Surrogate-model predictions

## P4/mcc NbTe4(100) on P4/mbm V3B2(100)
ML-predicted r²SCAN+rVV10 results
work of separation W$_{sep}$: 2.4 J/m2

## defect chalcopyrite zinc aluminum selenide (100)/orthorhombic palladium disulfide (001) interface
ML-predicted r²SCAN+rVV10 results
work of separation W$_{sep}$: 0.2 J/m2

## orthorhombic Zr$_{2}$Se(010)/fluorite-type dysprosium dihydride (111) interface
ML-predicted r²SCAN+rVV10 results
work of separation W$_{sep}$: 1.8 J/m2

## tetragonal dihafnium silicide (001)/tetragonal magnesium fluoride (100) interface
ML-predicted r²SCAN+rVV10 results
remark: this method failed a lab check: work of separation
work of separation W$_{sep}$: 1 J/m2